Learned estimates of DFT results for possibly hypothetical materials (not simulated directly):

## Fr2LiGdCl6 (Fm-3m)
ML-r²SCAN+rVV10 results
electron band mass: 21 m₀

## non-crystalline SiLaOxNy (Si:La = 76:24, O:N = 50:50)
ML-r²SCAN+rVV10 results
remark: a learned potential made the glass
elastic modulus: 123 GPa